A fitted model's guesses for real and hypothetical materials (not calculations)

ML-r2SCAN+rVV10 run on amorphous Al62Si30Ba8 oxynitride with 32% N (remark: a learned potential made the glass) finished: Young modulus = 140 GPa